Machine-learning estimates, not calculations

crystal  method  remark  ideal work of separation [J/m²]
cubic TmMg(110)/orthorhombic Sc2S3(001) interface  estimated r2SCAN+rVV10  this method failed a lab check: work of separation  1.88
cubic Ir(110)/cubic CuCl(110) interface  estimated r2SCAN+rVV10  this method failed a lab check: work of separation  2.03
tetragonal ZrH2(101)/tetragonal AgGaTe2(110) interface  estimated r2SCAN+rVV10  this method failed a lab check: work of separation  1.09
cubic TbZn(111)/tetragonal Ni3P(101) interface  estimated r2SCAN+rVV10  -  3.47
cubic Ti3InN(111)/monoclinic Ga4GeO8(20-1) interface  estimated r2SCAN+rVV10  this method failed a lab check: work of separation  1.78
cubic ZrC(100)/hexagonal ZrB2(10-11) interface  estimated r2SCAN+rVV10  -  2.75
orthorhombic BaPd(010)/hexagonal NbB2(0001) interface  estimated r2SCAN+rVV10  -  1.78
cubic Pd3Sn(100)/hexagonal Er(10-10) interface  estimated r2SCAN+rVV10  -  4.14
P42/ncm AuBr(001) on Cmc21 Sr2Nb2O7(010)  estimated r2SCAN+rVV10  -  0.23
cubic LaPd3(100)/hexagonal WC(10-10) interface  estimated r2SCAN+rVV10  -  3.82
Pm-3m Sr3BiN(110) on Fm-3m K2Te(111)  estimated r2SCAN+rVV10  -  0.48
cubic AlP(110)/tetragonal ZnGeAs2(100) interface  estimated r2SCAN+rVV10  -  1.19
P-31m Ta2N(0001) on P-3m1 CaZn2As2(0001)  estimated r2SCAN+rVV10  this method failed a lab check: work of separation  2.59
monoclinic Pd5B2(201)/cubic MgPd(100) interface  estimated r2SCAN+rVV10  -  2.95
cubic FeCo(110)/trigonal La2O3(01-11) interface  estimated r2SCAN+rVV10  this method failed a lab check: work of separation  1.41
cubic Bi2Ir2O7(100)/cubic ZrMo2(100) interface  estimated r2SCAN+rVV10  -  5.33